Properties predicted by machine learning for materials that may not exist.

Formula	Space group	Functional	Interband ε_2 averaged over 800–2500 nm
La6Mg23Ru	Fm-3m, No. 225	ML-r2SCAN	59
Ca2GaSi2Ge3Au2	C2/c, No. 15	ML-r2SCAN	25
AgInSn2	Fmm2	ML-r2SCAN	70
Au2P	Fm-3m, No. 225	ML-r2SCAN	13
Ca12Mg2In5As6Au3N2	R3, No. 146	ML-r2SCAN	8
TaNiCu	Imm2	ML-r2SCAN	25
YRh6Re5	Immm, No. 71	ML-r2SCAN	64
Hf3Rh2PdGaAl2	Amm2, No. 38	ML-r2SCAN	25